Estimated by a model fitted to DFT

formula  space group  system  functional  migration barrier [eV]
orthorhombic disilicon dinitride oxide  -  Ti_{i} migration, neutral  ML-DFT-r2SCAN  0.72
Co  P63/mmc  Y migration by the vacancy mechanism, hcp, on Co's site, paired with a vacancy of Co  estimated DFT-r2SCAN  1.32
BAs  F-43m  Be migration by the interstitial mechanism, zinc-blende, charge +2  estimated DFT-r2SCAN  1.14
Y3Al5O12  Ia-3d  Te migration by the interstitial mechanism, garnet, charge +2  ML-DFT-r2SCAN  1.21
NiSi  Pnma  Mn migration by the vacancy mechanism, orthorhombic, on Si's site, paired with a vacancy of Si  ML-DFT-r2SCAN  1.72
hexagonal lanthanum sesquioxide  -  Si_{i} migration, +2 charge state  ML-predicted DFT-r2SCAN  1.58
ZnTe  F-43m  F migration by the vacancy mechanism, zinc-blende, on Te's site, paired with a vacancy of Te, charge +1  ML-DFT-r2SCAN  1.92
germanium  -  Cd_{i} migration, neutral  ML-predicted DFT-r2SCAN  0.83
gallium monophosphide  -  As_{i} migration, +3 charge state  ML-DFT-r2SCAN  1.54
Y2O3  Ia-3  vanadium migration by the interstitial mechanism, bixbyite, charge +5  ML-predicted DFT-r2SCAN  2.06
bulk 2H-tungsten(IV) sulfide  -  Ge_{i} migration, +2 charge state  surrogate DFT-r2SCAN  1.34
rock-salt zirconium(III) nitride  -  diffusion of Zr-site Sn via Zr vacancies  surrogate DFT-r2SCAN  3.52
β-gallium sesquioxide  -  P_{i} migration, -1 charge state  ML-estimated DFT-r2SCAN  1
gallium monoarsenide  -  W_{i} migration, neutral  estimated DFT-r2SCAN  1.19
3C-carborundum  -  N_{i} migration, -1 charge state  ML-predicted DFT-r2SCAN  2.34
BN  P63/mmc  Cr migration by the interstitial mechanism, hexagonal, charge 0  surrogate DFT-r2SCAN  0.23
MgO  Fm-3m  N migration by the interstitial mechanism, rock-salt, charge +3  estimated DFT-r2SCAN  1.34
bixbyite diindium trioxide  -  Sr_{i} migration, +2 charge state  ML-estimated DFT-HSE06  1.63
indium monophosphide  -  C_{i} migration, -2 charge state  ML-DFT-HSE06  1.47
gallium mononitride  -  Fe_{i} migration, neutral  ML-predicted DFT-r2SCAN  0.91
zinc monoxide  -  Ru_{i} migration, +2 charge state  ML-estimated DFT-HSE06  1.51
HfSiO4  I41/amd  Co migration by the interstitial mechanism, zircon-type, charge +2  estimated DFT-r2SCAN  0.53
ZrO2  P21/c  As migration by the vacancy mechanism, monoclinic, on O's site, paired with a vacancy of O, charge +3  ML-predicted DFT-r2SCAN  2.42
platinum  -  diffusion of Pt-site Nb via Pt vacancies  ML-DFT-r2SCAN  1.43